# A fitted model's guesses for materials that may not exist (not first-principles results)

ML-r²SCAN with HSE06 band edges run on V3B2 on SiGe(110) (remark: this method failed a lab check) finished: Schottky barrier Φn = 0.63 eV
ML-r²SCAN with HSE06 band edges run on ScPd contact to GaN(10-10) (remark: this method failed a lab check) finished: Schottky barrier Φn = 0.66 eV
ML-r²SCAN with HSE06 band edges run on Co3B contact to Ge(100) (remark: this method failed a lab check) finished: Schottky barrier Φn = 0.57 eV
ML-r²SCAN with HSE06 band edges run on Au3Cu contact to ZnTe(001) (remark: this method failed a lab check) finished: Schottky barrier Φn = 1.25 eV
ML-r²SCAN with HSE06 band edges run on Mg5Ga2 on c-BN(001) (remark: this method failed a lab check) finished: Schottky barrier Φn = 3.02 eV
ML-r²SCAN with HSE06 band edges run on RhSn2 contact to 6H-SiC(000-1) (remark: this method failed a lab check) finished: Schottky barrier Φn = 1.22 eV
ML-r²SCAN with HSE06 band edges run on YB12 contact to AlGaN2(10-10) (remark: this method failed a lab check) finished: Schottky barrier Φn = 1.59 eV
ML-r²SCAN with HSE06 band edges run on TiNi2Ga contact to BeTe(110) (remark: this method failed a lab check) finished: Schottky barrier Φn = 1.64 eV
ML-r²SCAN with HSE06 band edges run on Ca2In on GaP(110) (remark: this method failed a lab check) finished: Schottky barrier Φn = 1.12 eV
ML-r²SCAN with HSE06 band edges run on PtSi on AlN(0001) (remark: this method failed a lab check) finished: Schottky barrier Φn = 3.01 eV
ML-r²SCAN with HSE06 band edges run on TaV2 on InAlP2(001) (remark: this method failed a lab check) finished: Schottky barrier Φn = 1.09 eV
ML-r²SCAN with HSE06 band edges run on Mg3La on 4H-SiC(0001) (remark: this method failed a lab check) finished: Schottky barrier Φn = 1.09 eV
ML-r²SCAN with HSE06 band edges run on HfB2 contact to Ge(111) (remark: this method failed a lab check) finished: Schottky barrier Φn = 0.59 eV
ML-r²SCAN with HSE06 band edges run on ScPt contact to 4H-SiC(000-1) (remark: this method failed a lab check) finished: Schottky barrier Φn = 1.68 eV
ML-r²SCAN with HSE06 band edges run on NbB2 contact to Ga2AsSb(001) (remark: this method failed a lab check) finished: Schottky barrier Φn = 0.08 eV
ML-r²SCAN with HSE06 band edges run on AuPb3 on c-BN(110) (remark: this method failed a lab check) finished: Schottky barrier Φn = 1.95 eV
ML-r²SCAN with HSE06 band edges run on Lu3Si5 contact to 3C-SiC(100) (remark: this method failed a lab check) finished: Schottky barrier Φn = 0.17 eV
ML-r²SCAN with HSE06 band edges run on ZrRu on diamond(110) (remark: this method failed a lab check) finished: Schottky barrier Φn = 4.35 eV
ML-r²SCAN with HSE06 band edges run on AuCu3 contact to Si(100) (remark: this method failed a lab check) finished: Schottky barrier Φn = 0.56 eV
ML-r²SCAN with HSE06 band edges run on Rh3Se8 contact to H-terminated diamond(111) (remark: this method failed a lab check) finished: Schottky barrier Φn = 4.77 eV
ML-r²SCAN with HSE06 band edges run on Ti2Pd3 on AlSb(001) (remark: this method failed a lab check) finished: Schottky barrier Φn = 0.99 eV
ML-r²SCAN with HSE06 band edges run on HfOs contact to ZnTe(110) (remark: this method failed a lab check) finished: Schottky barrier Φn = 0.86 eV
ML-r²SCAN with HSE06 band edges run on Zr2Ag contact to GaN(000-1) (remark: this method failed a lab check) finished: Schottky barrier Φn = 0.26 eV
ML-r²SCAN with HSE06 band edges run on ZrOs contact to BAs(110) (remark: this method failed a lab check) finished: Schottky barrier Φn = 1.34 eV